# Machine-learning estimates for real and hypothetical materials (not simulated directly)

Within ML-r2SCAN, the interchange of one Zr atom and one Gd atom in GdO12PaZr4 (space group C2/m, #12) (charge: 0) is found to have a site-exchange energy for two neighboring atoms of 0.6 eV.
cubic SrO(100) covered by rhombohedral BiI3(0001) was studied in ML-r2SCAN+rVV10 with HSE06 band edges, where its barrier height for holes going from BiI3 to SrO equals -1.5 eV.